Values estimated by a neural network for known or invented materials:

CuNiS2 in Pmn2_1, #31, (010) facet / ML-r²SCAN / E_vac − EF 5.77 eV
ZrCu2Ge2 in C2/m, #12, (111) facet / ML-r²SCAN / E_vac − EF 4.39 eV